compound & functional & remark & zero-frequency dielectric constant \\
\hline
a-Ta0.6Pb0.21Zr0.19O2.09 & ML-DFT (r2SCAN) & a learned potential made the glass & 20.6 \\
a-ScLaOx (Sc:La = 90:10) & ML-DFT (r2SCAN) & a learned potential made the glass & 21.2 \\
Ni0.58Mo0.37Si0.05 metallic glass (2.527 g/cc) & ML-DFT (r2SCAN) & a learned potential made the glass & 17.7 \\
a-Si0.72P0.17Ge0.11O2.08 & ML-DFT (r2SCAN) & a learned potential made the glass & 4.16 \\
a-Y0.67Ti0.25Si0.08O1.67 & ML-DFT (r2SCAN) & a learned potential made the glass & 19.2 \\
a-Sr0.31Zr0.29Ti0.28Si0.12O1.69 & ML-DFT (r2SCAN) & a learned potential made the glass & 16.4 \\
amorphous Hf78Ti10N8Al4 oxide & ML-DFT (r2SCAN) & a learned potential made the glass & 19.3 \\
a-Zr0.59Nb0.41O2.21 & ML-DFT (r2SCAN) & a learned potential made the glass & 23.6 \\
a-Ge0.64As0.36 & ML-DFT (r2SCAN) & a learned potential made the glass & 22.0 \\
amorphous Ge28Sb39Te27Se6 & ML-DFT (r2SCAN) & a learned potential made the glass & 37.3 \\
amorphous Si40Nb31Ti29 oxide & ML-DFT (r2SCAN) & a learned potential made the glass & 11.8 \\
a-Ta0.92Pb0.08Ox & ML-DFT (r2SCAN) & a learned potential made the glass & 19.7 \\
amorphous Fe80Si20 oxynitride with 46% N & ML-DFT (r2SCAN) & a learned potential made the glass & 14.8 \\
a-Sb0.42Te0.33Mg0.25 & ML-DFT (r2SCAN) & a learned potential made the glass & 27.5 \\
amorphous silicon-carbon (82 at.% Si and 18 at.% C, 2.223 g/cc) & ML-DFT (r2SCAN) & a learned potential made the glass & 17.1 \\
amorphous Ta47Al24Zr25Si4 oxide & ML-DFT (r2SCAN) & a learned potential made the glass & 15.9 \\
a-In0.45Mg0.29Sn0.14Al0.12O1.43 & ML-DFT (r2SCAN) & a learned potential made the glass & 13.6 \\
amorphous silicon calcium oxynitride (Si0.93Ca0.07O0.477N0.969) & ML-DFT (r2SCAN) & a learned potential made the glass & 7.8 \\
a-Zn0.55W0.25Ga0.2O1.6 & ML-DFT (r2SCAN) & a learned potential made the glass & 12.0 \\
a-Si0.67Ca0.28Mg0.05O1.67 & ML-DFT (r2SCAN) & a learned potential made the glass & 6.71 \\
amorphous C38Ta38N24 oxide & ML-DFT (r2SCAN) & a learned potential made the glass & 12.2 \\
a-In0.36Te0.35Ge0.22Al0.07O1.78 & ML-DFT (r2SCAN) & a learned potential made the glass & 13.9 \\
a-Hf0.56K0.23Si0.14Y0.07O1.62 & ML-DFT (r2SCAN) & a learned potential made the glass & 13.1 \\
a-Se0.42Ge0.27In0.21As0.1 & ML-DFT (r2SCAN) & a learned potential made the glass & 22.7 \\